Every entry in this file is a machine-learned estimate of what the listed functional would return, not a calculated or measured result. Some random noise has been added.

Here the total association energy (energy released when the vacancy and all dopants come together, all species neutral) for a single In2ZnV defect in diamond-cubic Ge (Fd-3m) is given by ML-estimated HSE06 as 3.0 eV.
Here the complex binding energy for neutral defects (isolated defects minus complex) for Na_i–Ti_Zn in zinc-blende ZnSe (F-43m) is given by ML-estimated HSE06 as 0.56 eV.
The ML-estimated HSE06 number for the pair binding energy (neutral pair from neutral constituents, energy released on pairing) of W at an interstitial site complexed with Ge-site P in tetragonal GeO2 is about 1.52 eV.
Modelling the nearest-neighbour pair of the tellurium-on-S substitution and a single selenium atom replacing S in WS2 monolayer with ML-estimated HSE06, one finds that the complex binding energy (sum of the two neutral formation energies minus that of the neutral pair) is 0.40 eV.
Evaluating the defect-pair binding energy (all species neutral, positive for attraction) for a defect pair in MoTe2 monolayer with antimony at a site normally held by Mo next to carbon on the Mo sublattice with ML-estimated HSE06 gives about 1.39 eV.
Based on ML-estimated r2SCAN, the dopant segregation energy (best interface site relative to the semiconductor interior, negative if the interface is preferred) for an extra silver atom between lattice sites at the plane of contact between Y3Si5 and SiGe(100) (remark: an idealized interface) is estimated at -2.3 eV.
For the relaxed work of separation (impurity left on the energetically preferred surface) of an overlayer of Ag(111) on TaN(001) (rock salt structure) with 1.3e15 hydrogen atoms per square centimetre at the buried interface (remark: this method has passed no lab check, and failed one on pairs that react), ML-estimated r2SCAN+rVV10 yields about 1.8 J m-2.
The table lists the ML-estimated HSE06 E$_b$ (neutral defects, energy cost of separating the pair) for the complex formed by palladium at a substitutional site and gold at a substitutional site in α-germanium as 0.31 eV.
At the ML-estimated HSE06 level, the binding energy (neutral pair from neutral constituents, energy cost of separating the pair) for a S–Ag defect pair (S(C)–Ag(i)) in diamond (C) is about 1.3 eV.
For a system consisting of a layer of Re(0001) on a substrate of VB(111) (CrB type) with hydrogen at an areal density of 10.5 nm^-2 sandwiched between them (remark: not checked against measurements), the ML-estimated r2SCAN separation energy per unit area (after relaxation, impurity kept on the side that minimizes the energy) is 3.3 J m-2.
ML-estimated r2SCAN+rVV10 puts the work of separation (relaxed separated slabs minus the joined interface, per unit area, with the impurity on its preferred side) for Hf(0001) deposited over a sheet density of 9.4e14 magnesium atoms per cm² on CoSi(001) (FeSi type) (remark: this method has passed no lab check, and failed one on pairs that react) at 2.6 J m-2.
Result for the Zr_i-Fe_i associate in monoclinic ZrO2, ML-estimated HSE06 level, binding energy of the complex (positive means attraction) for neutral defects: 0.6 eV.
According to ML-estimated r2SCAN, the segregation energy (minimum dopant energy over interface sites minus its energy within the semiconductor) for the Be_Si substitutional defect at the interface of W on Si(111) (remark: an idealized interface) equals -1.25 eV.
Evaluating the binding energy of the complex (neutral pair from neutral constituents, energy released on pairing) for lithium on the germanium site complexed with the ruthenium interstitial in zinc blende SiGe (F-43m, No. 216, compositionally ordered alloy) with ML-estimated HSE06 gives 2.26 eV.
The segregation energy (final minus initial energy as the dopant leaves the semiconductor interior for the best interface site) for the bismuth-on-Si substitution at the interface between LaIr2 (relaxed from COD 2310884) and Si(110) (remark: an idealized interface), according to ML-estimated r2SCAN, is about -1.6 eV.
